# Approximate values from a learned model for materials that may not exist (not simulated directly)

| Crystal | Functional | Remark | Static dielectric constant |
|---|---|---|---|
| amorphous germanium-antimony-selenium (14 at.% Ge, 9 at.% Sb and 77 at.% Se) | ML-DFT-r2SCAN | a learned potential made the glass | 10.7 |
| amorphous silicon-phosphorus-nitrogen (9 at.% Si, 64 at.% P and 27 at.% N, ρ = 2.648 g/cm³) | ML-DFT-r2SCAN | a learned potential made the glass | 14.1 |
| a-Si15.1Al13.4Hf13.4O19.7N38.3 | ML-DFT-r2SCAN | a learned potential made the glass | 13.5 |
| amorphous zirconium-arsenic-selenium (12 at.% Zr, 28 at.% As and 60 at.% Se) | ML-DFT-r2SCAN | a learned potential made the glass | 13.1 |